Estimated by a model fitted to DFT

Within estimated r2SCAN+rVV10, NiMnSb(111) (F4̄3m) on Ag₂BaSnS₄(100) (I222) (remark: this method failed a lab check: work of separation) is found to have a work of separation of 1.82 J/m².